ML-r2SCAN meta-GGA gives Hf6Mn4ZnCuRh4 (space group R-3m) a bulk modulus of 144 GPa. ML-r2SCAN+rVV10 predicts that TbInZrS$_{5}$ (space group P$\bar{1}$) has a bulk modulus of 52 GPa. ML-DFT-LDA gives Pd$_{2}$NbSn (space group Fm$\bar{3}$m) a bulk modulus of 197 GPa. ML-r2SCAN meta-GGA gives Ba$_{4}$Pt$_{2}$CuZn (space group P$\bar{6}$m2) a bulk modulus of 20 GPa. ML-DFT (PBEsol) predicts that PrGa$_{2}$Al$_{2}$ (space group I4/mmm) has a bulk modulus of 79 GPa. ML-r2SCAN+U gives NaMoO3 (space group P21/c) a bulk modulus of 147 GPa. ML-r2SCAN+U predicts that Cu9Co2Mn5O21 (space group C2/c) has a bulk modulus of 171 GPa. ML-r2SCAN meta-GGA predicts that CdGa$_{3}$Ni$_{2}$N$_{3}$O$_{3}$ (space group P2$_{1}$) has a bulk modulus of 155 GPa. ML-r2SCAN meta-GGA gives Al7ZnAs3Se4S3 (space group C2) a bulk modulus of 46 GPa. ML-r2SCAN meta-GGA gives Ti$_{5}$NiZn$_{4}$ (space group P4/mmm) a bulk modulus of 127 GPa. ML-r2SCAN meta-GGA gives ZrTiV$_{6}$Sb$_{15}$ (space group I4/mmm) a bulk modulus of 90 GPa. ML-r2SCAN+rVV10 predicts that Lu$_{5}$Sn$_{10}$As$_{3}$Se$_{11}$ (space group R3m) has a bulk modulus of 51 GPa. ML-r2SCAN meta-GGA gives ScAl$_{2}$In$_{5}$As$_{2}$O$_{16}$ (space group Cm) a bulk modulus of 160 GPa. ML-r2SCAN+rVV10 predicts that K$_{5}$SnAs$_{3}$ (space group Pnma) has a bulk modulus of 20 GPa. ML-r2SCAN+rVV10 gives MgScInTe$_{3}$ (space group Cmcm) a bulk modulus of 28 GPa. ML-r2SCAN meta-GGA predicts that SrAg2CrF8 (space group P2/m) has a bulk modulus of 46 GPa. ML-r2SCAN meta-GGA predicts that YPdGe (space group P$\bar{6}$2m) has a bulk modulus of 114 GPa. ML-r2SCAN meta-GGA predicts that LaNiAl$_{9}$ (space group P6$_{3}$/mmc) has a bulk modulus of 86 GPa. ML-r2SCAN meta-GGA gives Y$_{2}$Zr$_{6}$Al$_{4}$Co$_{3}$Mo (space group P4/mbm) a bulk modulus of 109 GPa. ML-r2SCAN meta-GGA predicts that MgPtCd$_{4}$ (space group P$\bar{6}$m2) has a bulk modulus of 82 GPa. ML-r2SCAN meta-GGA gives Cr3GeB24Os9Pt3 (space group P-1) a bulk modulus of 281 GPa. ML-r2SCAN meta-GGA predicts that Ag$_{3}$Ac$_{3}$Se$_{2}$ (space group P4/mmm) has a bulk modulus of 57 GPa. ML-r2SCAN+rVV10 gives Ag3Ge5As6 (space group I-43m) a bulk modulus of 65 GPa. ML-r2SCAN+rVV10 predicts that CsScC6Te2 (space group P21/m) has a bulk modulus of 54 GPa.